Approximate values from a learned model for known or invented materials (not simulated directly):

- amorphous Li0.6Si0.36Ca0.04Ox: ML-DFT (r2SCAN) (remark: a learned potential made the glass) static dielectric constant ε0 7.0
- amorphous Hf0.45Si0.31Al0.24Ox: ML-DFT (r2SCAN) (remark: a learned potential made the glass) static dielectric constant ε0 11
- amorphous Zn36In33Al31 oxide: ML-DFT (r2SCAN) (remark: a learned potential made the glass) static dielectric constant ε0 12
- amorphous Hf71La29 oxynitride with 28% N: ML-DFT (r2SCAN) (remark: a learned potential made the glass) static dielectric constant ε0 23
- amorphous Si68Al18Hf14 oxynitride with 42% N: ML-DFT (r2SCAN) (remark: a learned potential made the glass) static dielectric constant ε0 8
- amorphous aluminum zirconium oxynitride (Al0.71Zr0.29O1.388N0.172): ML-DFT (r2SCAN) (remark: a learned potential made the glass) static dielectric constant ε0 13
- amorphous Sb–Te–Se–S (12 at.% Sb, 11 at.% Te, 62 at.% Se and 15 at.% S): ML-DFT (r2SCAN) (remark: a learned potential made the glass) static dielectric constant ε0 15
- amorphous Sb–P–Te (48 at.% Sb, 21 at.% P and 31 at.% Te): ML-DFT (r2SCAN) (remark: a learned potential made the glass) static dielectric constant ε0 42
- amorphous Ta65Al28Hf7 oxide: ML-DFT (r2SCAN) (remark: a learned potential made the glass) static dielectric constant ε0 15
- amorphous In0.48Sn0.24W0.15Mg0.13Ox: ML-DFT (r2SCAN) (remark: a learned potential made the glass) static dielectric constant ε0 16
- amorphous Si62Al38 oxynitride with 18% N: ML-DFT (r2SCAN) (remark: a learned potential made the glass) static dielectric constant ε0 6.2
- amorphous Al0.54La0.24Hf0.18Ti0.04Ox: ML-DFT (r2SCAN) (remark: a learned potential made the glass) static dielectric constant ε0 15
- amorphous Ta0.62Ba0.18Bi0.14Ge0.06Ox: ML-DFT (r2SCAN) (remark: a learned potential made the glass) static dielectric constant ε0 18
- amorphous silicon barium oxynitride (Si0.84Ba0.16O0.47N0.913): ML-DFT (r2SCAN) (remark: a learned potential made the glass) static dielectric constant ε0 9
- amorphous Al75Ta17N8 oxide: ML-DFT (r2SCAN) (remark: a learned potential made the glass) static dielectric constant ε0 10
- amorphous SiYAlOx (Si:Y:Al = 76:15:9): ML-DFT (r2SCAN) (remark: a learned potential made the glass) static dielectric constant ε0 5.7
- amorphous Mg0.72Ta0.18Ti0.1Ox: ML-DFT (r2SCAN) (remark: a learned potential made the glass) static dielectric constant ε0 14
- amorphous Si0.57La0.21Ti0.11Al0.11Ox: ML-DFT (r2SCAN) (remark: a learned potential made the glass) static dielectric constant ε0 9
- amorphous aluminum silicon oxynitride (Al0.63Si0.37O0.79N0.596): ML-DFT (r2SCAN) (remark: a learned potential made the glass) static dielectric constant ε0 9
- amorphous Ga–Si–Te (18 at.% Ga, 52 at.% Si and 30 at.% Te): ML-DFT (r2SCAN) (remark: a learned potential made the glass) static dielectric constant ε0 16
- amorphous Ge–Si–Te (20 at.% Ge, 29 at.% Si and 51 at.% Te): ML-DFT (r2SCAN) (remark: a learned potential made the glass) static dielectric constant ε0 16
- amorphous Al60Ga40 oxide: ML-DFT (r2SCAN) (remark: a learned potential made the glass) static dielectric constant ε0 10
- amorphous SiNaTiOx (Si:Na:Ti = 84:13:3): ML-DFT (r2SCAN) (remark: a learned potential made the glass) static dielectric constant ε0 4.6
- amorphous Ge0.55Al0.45Ox: ML-DFT (r2SCAN) (remark: a learned potential made the glass) static dielectric constant ε0 8